Surrogate-model predictions

| Crystal | Theory | Remark | Result |
|---|---|---|---|
| tetragonal NbTe₄(100) on a rhombohedral BaNiF₆(112̄0) substrate | ML-predicted r2SCAN+rVV10 | this method failed a lab check: work of separation | work per unit area to separate the interface into two free surfaces 0.56 J/m^2 |
| rhombohedral B₁₃C₂(0001) on a hexagonal Tc(101̄1) substrate | ML-predicted r2SCAN+rVV10 | - | work per unit area to separate the interface into two free surfaces 5.14 J/m^2 |
| cubic TaIr₃(111) on a hexagonal WC(101̄0) substrate | ML-predicted r2SCAN+rVV10 | - | work per unit area to separate the interface into two free surfaces 5.1 J/m^2 |
| I41/amd ZrSiO4(110) on I-42m Cu2CdSiTe4(001) | ML-predicted r2SCAN+rVV10 | - | work per unit area to separate the interface into two free surfaces 0.36 J/m^2 |
| orthorhombic Cu₂GeTe₃(010) on a cubic Co₂MnSi(111) substrate | ML-predicted r2SCAN+rVV10 | - | work per unit area to separate the interface into two free surfaces 2.35 J/m^2 |
| Fe(110) in contact with Al-ended 312 MAX-structured Ti₃AlC₂(0001) | ML-predicted r2SCAN+rVV10 | this method has passed no lab check, and failed one on pairs that react | reversible work per unit area to separate the interface into two free surfaces 3.8 J/m^2 |
| Ti(0001) in contact with C(111) (diamond type) | ML-predicted r2SCAN+rVV10 | this method failed its lab check | reversible work per unit area to separate the interface into two free surfaces 3.52 J/m^2 |
| cubic Cu₃VSe₄(100) on a cubic ZnS(110) substrate | ML-predicted r2SCAN+rVV10 | - | work per unit area to separate the interface into two free surfaces 0.57 J/m^2 |
| cubic C(111) on a cubic PbS(100) substrate | ML-predicted r2SCAN+rVV10 | - | work per unit area to separate the interface into two free surfaces 2.04 J/m^2 |
| Pnma MoGe2(001) on Fm-3m Li3Sb(110) | ML-predicted r2SCAN+rVV10 | this method failed a lab check: work of separation | work per unit area to separate the interface into two free surfaces 1.87 J/m^2 |
| orthorhombic Ga(001) on a tetragonal Gd₂BiO₂(103) substrate | ML-predicted r2SCAN+rVV10 | - | work per unit area to separate the interface into two free surfaces 1.07 J/m^2 |
| Y(0001) in contact with scheelite-structured SrMoO₄(112) | ML-predicted r2SCAN+rVV10 | this method failed a lab check: a work of adhesion's change between two substrates | reversible work per unit area to separate the interface into two free surfaces 2.3 J/m^2 |
| P21/m HfTe3(001) on F-43m GaAs(110) | ML-predicted r2SCAN+rVV10 | this method failed a lab check: work of separation | work per unit area to separate the interface into two free surfaces 0.4 J/m^2 |
| Ga(010) in contact with FeB-structured TiB(210) | ML-predicted r2SCAN+rVV10 | this method has passed no lab check, and failed one on pairs that react | reversible work per unit area to separate the interface into two free surfaces 2.89 J/m^2 |
| cubic Co(110) on an orthorhombic Sr₃P₄(100) substrate | ML-predicted r2SCAN+rVV10 | this method failed a lab check: work of separation | work per unit area to separate the interface into two free surfaces 2.52 J/m^2 |
| trigonal SrMg₂N₂(0001) on an orthorhombic SiSe₂(010) substrate | ML-predicted r2SCAN+rVV10 | - | work per unit area to separate the interface into two free surfaces 0.28 J/m^2 |
| orthorhombic Bi₂O₂S(021) on a tetragonal Dy₂O₂Te(102) substrate | ML-predicted r2SCAN+rVV10 | - | work per unit area to separate the interface into two free surfaces 1.2 J/m^2 |
| tetragonal Cs₂HgO₂(001) on a cubic BeTe(110) substrate | ML-predicted r2SCAN+rVV10 | - | work per unit area to separate the interface into two free surfaces 0.22 J/m^2 |
| Pm-3m CoGa(110) on P-4m2 Si3Ge(110) [diamond structure (100)] | ML-predicted r2SCAN+rVV10 | this method failed a lab check: work of separation | work per unit area to separate the interface into two free surfaces 2.56 J/m^2 |
| hexagonal CuS(0001) on a cubic AuZn(100) substrate | ML-predicted r2SCAN+rVV10 | - | work per unit area to separate the interface into two free surfaces 1.9 J/m^2 |
| cubic TaN(100) on a monoclinic Nb₆C₅(111̄) substrate | ML-predicted r2SCAN+rVV10 | - | work per unit area to separate the interface into two free surfaces 3.44 J/m^2 |
| Cu(001) in contact with TaN(101̄0) (tungsten carbide type) | ML-predicted r2SCAN+rVV10 | this method has passed no lab check, and failed one on pairs that react | reversible work per unit area to separate the interface into two free surfaces 2.13 J/m^2 |
| tetragonal Ta₂Se(001) on a cubic MgSc₂S₄(100) substrate | ML-predicted r2SCAN+rVV10 | this method failed a lab check: work of separation | work per unit area to separate the interface into two free surfaces 0.35 J/m^2 |
| orthorhombic CuTe(001) on a cubic MgPd(100) substrate | ML-predicted r2SCAN+rVV10 | - | work per unit area to separate the interface into two free surfaces 1.32 J/m^2 |